Estimates, from a fitted model

For each compound: ML-estimated band gap [electronvolts]; ML-estimated melting point [K]
CsBeSb, 1.4 1202
NaYbSe<sub>1.6</sub>O<sub>0.4</sub>, 2.0 1464
Pb<sub>0.96</sub>Tl<sub>0.04</sub>S, 0.53 1291
monoclinic BaH<sub>2</sub>SO<sub>5</sub> (P2<sub>1</sub>/c, no. 14), 7.4 859
Si<sub>0.02</sub>Ge<sub>0.98</sub>, 0.74 998
triclinic YPSe<sub>4</sub> (P-1, no. 2), 1.9 1150
SmFe3(AlO3)4, 2.3 1761
CdAuS<sub>2</sub>F, 2.1 866
rhombohedral Bi<sub>0.8</sub>Sb<sub>1.2</sub>Se<sub>3</sub> (R-3m, no. 166), 0.46 957
Sn2Br5I, 2.7 423
orthorhombic BaMg<sub>2</sub>Se<sub>2</sub>O (Pmmn, no. 59), 3.5 1585
CaCd<sub>2</sub>N<sub>2</sub>, 1.2 1450
Mg<sub>2</sub>In<sub>0.8</sub>Al<sub>1.2</sub>Se<sub>3</sub>Te<sub>2</sub>, 2.4 1296
Ge<sub>0.06</sub>TePb<sub>0.94</sub>, 0.30 1142
Ba2AlSbS5, 2.7 1325
La<sub>0.8</sub>Y<sub>0.2</sub>MnPO, 0.9 1728